Machine-learning estimates, not calculations

monoclinic HfO2, nearest-neighbour pair of an interstitial O atom and the K_i defect | ML-HSE06 | complex binding energy for total charge -1 0.99 eV
InGaZnO4 (space group P2/m), Zr_Zn substitution beside an Al atom occupying a Zn site, an ordered alloy | ML-estimated HSE06 | charge-conserving binding energy for Al_Zn(+1) + Zr_Zn(+2) → Al_Zn–Zr_Zn(+3) -0.53 eV
cubic diamond (C), complex of a Cl_C substitution and a C atom at an interstitial site | surrogate HSE06 | binding energy for all-neutral constituents 6.18 eV
HfZrO4 (space group Pc), interstitial Na atom as a nearest neighbour of a single O interstitial, an ordered alloy | estimated HSE06 | energy gain upon Na_i(+1) + O_i(-2) → Na_i–O_i(-1) 0.72 eV
α-quartz SiO2, single O interstitial paired with a single N atom replacing O at nearest-neighbour distance | estimated HSE06 | binding energy for all-neutral constituents 2.02 eV
beta-gallia (space group #12), vanadium at an interstitial site adjacent to a magnesium-for-gallium substitution | ML-predicted HSE06 | binding energy (positive if they attract) (Mg_Ga(-1) + vanadium_i(+2) → Mg_Ga–vanadium_i(+1)) 1.07 eV
c-BAs, defect pair of a vanadium interstitial defect and Mn incorporated on the B sublattice | surrogate DFT-HSE06 | pairing energy (Mn<sub>B</sub>[0] + vanadium<sub>i</sub>[0] → (Mn<sub>B</sub>-vanadium<sub>i</sub>)[0], energy cost of separating the pair) 0.66 eV
hexagonal BN, La_B substitution paired with a nitrogen atom occupying a boron site | estimated HSE06 | pair binding energy at total charge +1 1.67 eV
monoclinic ZrO2, Li on Zr's site next to Sr on Zr's site | surrogate HSE06 | binding energy (Fermi level at the host's own trapped hole's level) 0.67 eV
MgO (space group Fm-3m), Fe interstitial paired with a Mg_i interstitial | ML-predicted HSE06 | binding energy (positive if they attract) (Fe_i(0) + Mg_i(0) → Fe_i–Mg_i(0)) 0.71 eV
hafnon, HfSiO4, complex of the O vacancy and a vacant O site | ML-predicted HSE06 | binding energy of the pair in charge state +2 0.67 eV
β-Si3N4, nearest-neighbour configuration of a single Sb atom replacing Si and C substituting for N | ML-predicted HSE06 | binding energy evaluated at the valence band's top -0.34 eV
InP, Be on the In site neighboring vanadium at an interstitial site | ML-predicted HSE06 | binding energy (positive if they attract) (Be_In(-1) + vanadium_i(+3) → Be_In–vanadium_i(+2)) 1.45 eV
fluorite CeO2, nearest-neighbor pair of silicon substituting for cerium and hafnium on the cerium site | ML-estimated HSE06 | association energy for Hf_Ce(0) + Si_Ce(+1) → Hf_Ce–Si_Ce(+1) 0.33 eV
wurtzite GaN, Al_Ga-Ba_Ga pair | surrogate HSE06 | binding energy, neutral complex from neutral partners 0.21 eV
germanium, complex of La substituting for Ge and a single Si atom replacing Ge at nearest-neighbour separation | ML-predicted HSE06 | defect-pair binding energy for La_Ge(+1) + Si_Ge(0) → La_Ge–Si_Ge(+1) 0.21 eV
silicon, 1NN complex of interstitial C with Ti substituting for Si | ML-predicted HSE06 | equilibrium binding energy at the valence band's top 0.7 eV
4H-SiC, V_Si vacancy beside phosphorus replacing a carbon atom | surrogate HSE06 | binding energy (positive if they attract) (P_C(+1) + v_Si(-4) → P_C–v_Si(-3)) 3.77 eV
antiferrodistortive SrTiO3, nearest-neighbor pair of a Se_O substitution and substitutional Re on the Ti sublattice | surrogate HSE06 | neutral complex dissociation energy 0.2 eV
zinc-blende GaAs (space group F-43m), 1NN complex of C on the As sublattice with Mn at a site normally held by Ga | estimated HSE06 | binding energy (positive if they attract) (C_As(-1) + Mn_Ga(-1) → C_As–Mn_Ga(-2)) -0.36 eV
θ-Al2O3, C on the O sublattice directly beside Se at a site normally held by O | ML-predicted HSE06 | neutral complex dissociation energy 0.94 eV
rutile TiO2, Mn interstitial beside Al substituting for Ti | surrogate HSE06 | energy lowering upon pairing, Al_Ti(-1) + Mn_i(+4) → Al_Ti–Mn_i(+3) 0.68 eV
α-BeO, germanium in place of one beryllium atom paired with interstitial hydrogen | ML-HSE06 | binding energy (positive if they attract) (between neutral defects) 2.05 eV
rhombohedral LaAlO3, Mg on Al's site next to interstitial Co | estimated HSE06 | binding energy with the Fermi level at the conduction band's bottom 0.15 eV